Estimates, from a fitted model

Columns: ML-estimated hardness [GPa]; ML-estimated modulus of compression [GPa]; ML-estimated Debye temperature Θ_D [K]
NdTaSe4 = 1.99, 60, 198
trigonal Pt0.198Fe0.792Pd0.08Se2 (P-3m1) = 2.16, 54, 248
CrFePtTm (Fm-3m) = 5.6, 140, 248
cubic Ti0.92V0.08C (Fm-3m) = 31.7, 250, 915
Ba0.08Sr0.92S = 2.25, 54, 311
ScRh3B0.51O0.49 = 7.3, 220, 387
Eu3MnAlGa5Ni = 3.76, 61, 252
SiCl4O12 = 1.99, 20, 282
Sr28Ge0.2In10.8 = 1.05, 21, 166
Gd2O7Tc2 = 11.4, 180, 460
TlZn = 0.397, 43, 105
HoFe2Si2 = 6.8, 140, 418
K2CdSb(SeF)Se3 = 1.28, 21, 169
Sc7Nd3 = 0.81, 47, 250
Ni2B3 = 20.5, 240, 709
Zr5SiB2 = 13.1, 140, 425